1. Fe(110) on Al-ended LiAlO2(101) (γ-LiAlO2 structure): ML-r2SCAN+rVV10 with HSE06 band edges Schottky barrier Φn 3.00 eV
2. crystalline TiVC2/a-SiO2 gate stack: ML-DFT (r2SCAN) (remark: a learned potential made the glass; this method failed a lab check) effective metal work function 4.22 eV
3. Sr3ZnCoO6 (space group #15): ML-r2SCAN+U and HSE06 optical permittivity ε_opt 4.41
4. Ti5Zn2Ga (space group #139): ML-DFT (r2SCAN) formation energy from the elements -0.28 eV atom⁻¹
5. TiWGe2Sb2 (space group #99): ML-DFT (r2SCAN) formation energy from the elements -0.15 eV atom⁻¹
6. Be2GaSiC3N5 (space group #160): ML-hybrid DFT (HSE06) optical permittivity ε_opt 4.13
7. K3Al2As3 (space group P21/m), at 300 K: ML-DFT (r2SCAN) lattice thermal conductivity without isotope scattering 1.24 W m⁻¹ K⁻¹
8. C8H16CuN2O5 (space group #59): ML-r2SCAN+rVV10 effective hole mass 10.5 m_e
9. glassy As34Ge32Te18Si16: ML-r2SCAN+rVV10 (remark: a learned potential made the glass) density 4.81 g cm⁻³
10. SrCS3 (space group #1): ML-r2SCAN and r2SCAN+rVV10 total (electronic + ionic) dielectric constant 8.7
11. ordered La3Te1.5Se1.5As (space group #1): ML-DFT (r2SCAN) shear elastic modulus 26.6 GPa
12. glassy Al2O3-MgO-ZrO2-HfO2 (26.7 mol% ZrO2, 21.2 mol% Al2O3 and 19.4 mol% HfO2, balance MgO): ML-r2SCAN+rVV10 (remark: a learned potential made the glass) density 5.01 g cm⁻³